Estimates, from a fitted model

For each compound: ML-estimated thermal conductivity κ [W/(m K)]; ML-estimated average volume per atom [Å³ per atom]
Cs3Zn12GaAs10 | 1.2, 23.2
Sc0.6Zr0.3F3.4 | 4.3, 14.05
Ga4SnSe3 | 4.0, 24.6
RbNbW0.95Ir0.05O6 (Fd-3m) | 1.7, 15.12
Rb9SbO6 | 0.71, 24.7
Zn0.35Hg0.65Se | 0.9, 26.2
NaPrTi2O6 | 2.0, 11.73
TlAs | 3.9, 28.5
Hf0.1Ti0.9N0.93 | 44, 9.91
BiS0.99O0.01I (#62) | 0.72, 29.9
Ti0.84Si0.16N | 25, 9.48
Mg2O (#224) | 56, 13.08
AsIO2F8 | 1.1, 14.97
Al0.03B0.97N | 110, 7.72
CsNdF4 | 1.7, 18.59
InClO | 6.3, 19.05
GdCuK2 | 19, 41.9
LaBaSb | 2.8, 37.5
Ba0.85Fe0.15Te | 0.9, 39.1
Sc0.03Al0.97N | 35, 10.55
Ca3In2P4 | 2.6, 24.1
Ba2Ir0.3Ru0.7O4 (Pbca) | 1.4, 15.70
InAs0.09P0.91 | 20, 25.6
CsAg5Te6Se6 | 0.55, 28.5
NaCaBi | 1.8, 31.0
Lu2Si2Se7 | 1.8, 25.8
CoCl | 3.9, 18.67
Cs2KBiBr6 | 0.31, 39.8
Ba3Sb2 | 0.9, 42.0
Ga2ClBrS2 | 1.7, 25.7
Sr2Ir0.8Rh0.2O4 | 1.8, 13.83
CuAl5S8 | 2.8, 17.71